Surrogate-model predictions for real and hypothetical materials.

Compound; Space group; System; Method; Result
orthorhombic Mo3Pd2Ir3 intermetallic; Immm; -; ML-DFT (r2SCAN); plasma frequency 5.23 eV
orthorhombic LaAsSe; Pnma; (001)-oriented surface, from the bulk band edges; ML-r2SCAN+rVV10; ionisation energy 4.94 eV